Output of a DFT surrogate (not calculations):

We ran ML-DFT-r2SCAN on Na2Cu2Bi2O (C2) and found that its enthalpy of formation is -0.52 eV/atom. We ran ML-DFT-r2SCAN on Sr9Zn24Te3O13 (#129) and found that its resistivity ρ at 300 K is 36.9 uOhm cm. We ran ML-r2SCAN+U on Ca2YMoO6 (#14) and found that its effective mass (holes) is 5.6 m_e. When monolayer SnS on RhTe2 is calculated with ML-r2SCAN+rVV10, the work of adhesion W_adh for rigid separation is 0.40 J m-2.